Machine-learning estimates, not calculations

CaF2 (space group Fm-3m), Sc on Ca's site next to interstitial C by ML-predicted HSE06 → binding energy (positive if they attract) (between neutral defects) 3.26 eV
m-zirconium oxide, interstitial vanadium atom complexed with Si at the Zr position by estimated HSE06 → binding energy (positive if they attract) (Fermi level at the conduction band's bottom) 0.67 eV
GaP (gallium(III) phosphide), Te at the P position complexed with Sn at the Ga position by ML-HSE06 → binding energy (positive if they attract) (between neutral defects) -0.24 eV
hexagonal lanthanum(III) oxide, interstitial Cr atom complexed with Be at the La position by ML-HSE06 (remark: shallow levels aren't counted) → transition level above valence band (0/-1) 3.82 eV